ML estimates for real and hypothetical materials (not first-principles results):

We ran ML-r2SCAN meta-GGA on Hf2Rh2BiAs (Pc) and found that its hole effective mass is 0.55 mₑ.
We ran ML-r2SCAN+U on triclinic BaFe2P4Se14 (P-1) and found that its hole effective mass is 3.17 mₑ.
We ran ML-r2SCAN+rVV10 on Cs4As2S5 (Cm) and found that its hole effective mass is 5.2 mₑ.
When tetragonal CaRb2Br5 (I4mm) is calculated with ML-r2SCAN+U+rVV10, the hole effective mass is 2.93 mₑ.
We ran ML-r2SCAN meta-GGA on trigonal HfH2P2O6 (P-3m1) and found that its hole effective mass is 2.08 mₑ.
When SnMg(BO3)2 (R-3) is calculated with ML-r2SCAN meta-GGA, the hole effective mass is 3.15 mₑ.
We ran ML-r2SCAN+rVV10 on PuS2Br2 (C2/m) and found that its hole effective mass is 6.8 mₑ.
When monoclinic tetrafluoromethane (P21/c) is calculated with ML-r2SCAN+rVV10, the hole effective mass is 15.6 mₑ.
When orthorhombic Si16H16Cl2N4 (Pmmm) is calculated with ML-r2SCAN+rVV10, the hole effective mass is 1.22 mₑ.
When cubic Be2YF7 (Pa-3) is calculated with ML-r2SCAN meta-GGA, the hole effective mass is 19.4 mₑ.
When monoclinic LaNa2LiF6 (C2/m) is calculated with ML-r2SCAN meta-GGA, the hole effective mass is 6.1 mₑ.
We ran ML-r2SCAN meta-GGA on orthorhombic RbGaSe2O6 (Pnma) and found that its hole effective mass is 4.3 mₑ.